Surrogate-model predictions

Compound	Symmetry	Case	Theory	Result
ZrO2	P42/nmc	interstitial Au in charge state +3, tetragonal	ML-estimated HSE06	kinetic barrier to long-range diffusion 2.36 eV
SiC	P63mc	Sc atom at an interstitial site carrying total charge +3, 4H	surrogate r2SCAN	migration enthalpy 2.58 eV
ZrSiO4	I41/amd	interstitially diffusing Sn with charge +2, zircon-type	ML-predicted HSE06	migration enthalpy 0.66 eV